These calculated values have been blurred a little, so none is exact.

For a Σ19(331) CSL boundary in Rh with N solute in interstitial void 1, the approximate HSE06 (Ansatz, on a learned potential's structure, coarse mesh) ΔE<sub>seg</sub> per defect is about -1.17 eV.
For reference, the approximate r2SCAN with HSE06 band edges φ<sub>Bp</sub> for Zr3In on AlN(10-10) (remark: this method failed its lab check) is about 3.9 eV.
Applied to the gallium–vacancy pair moving on the carbon sublattice in C (Fd-3m, #227, diamond-cubic, 2- charge state, unpaired electrons: 1) (remark: r2SCAN's barrier changed by -0.39 eV from the smaller supercell to the larger, so it may not be converged in the cell's size), approximate r2SCAN gives the energy barrier for three-dimensional migration as 8.12 eV.
In approximate r2SCAN, the energy of segregation from the germanium interior to the interface associated with Se substituting for Ge at the interface between GaAs and the Ge(110) substrate (incorporated dose: 1.46x10^14 at/cm2) is about -0.40 eV.
The approximate r2SCAN energy barrier for three-dimensional migration for the silicon–vacancy pair moving on the rhodium sublattice in Rh (Fm-3m, #225, fcc) is 1.44 eV.
The approximate HSE06 number for the energy barrier for three-dimensional migration of Sr migration by the vacancy mechanism in SnO2 (P42/mnm, rutile, on Sn's site, paired with a vacancy of Sn, charge -6) (remark: The guest and the vacancy have formal charges of one sign, so they may repel, and be kept together only by the definition) is 2.63 eV.
We consider an aluminum atom occupying an yttrium lattice site next to a hydrogen interstitial defect in cubic Y<sub>2</sub>O<sub>3</sub> (Ia-3, #206), for which the approximate HSE06 E<sub>b</sub> (energy cost of separating the pair) for neutral defects is 0.20 eV.
Q: What is the approximate HSE06 E<sub>b</sub> (energy cost of separating the pair) for neutral defects for a germanium atom occupying an aluminum lattice site next to a hafnium atom occupying an aluminum lattice site in wurtzite AlN? A: 1.4 eV.
Within the approximate r2SCAN+rVV10 with HSE06 band edges approximation, the valence band lineup (bottom layer measured from the top layer) for the 2D heterostructure WTeSe/MoTe<sub>2</sub> (remark: this method failed a lab check: barrier for holes) takes the value about 0.4 eV.
The short answer is that the approximate r2SCAN+rVV10 with HSE06 band edges valence band lineup (film measured from the substrate) for F-43m GaN(100) on Fm-3m NaI(100) is 0.2 eV.
The approximate r2SCAN+rVV10 with HSE06 band edges value of the conduction band lineup (top layer measured from the bottom layer) for the 2D heterostructure MoTeS/MoSSe is -1.2 eV.
Going by approximate r2SCAN (Ansatz, unrelaxed), the bulk-to-site segregation energy for the phosphorus impurity occupying silicon site 1 in plane 3, surrounded by 4 Si, at an amorphous Ti<sub>0.33</sub>Si<sub>0.67</sub> contact on silicon (sample 4) should be -0.89 eV.
When a magnesium atom occupying a silicon lattice site next to a fluorine interstitial defect in 4H-SiC is treated with approximate r2SCAN, the (+/0) charge transition level above the VBM is about 0.05 eV.
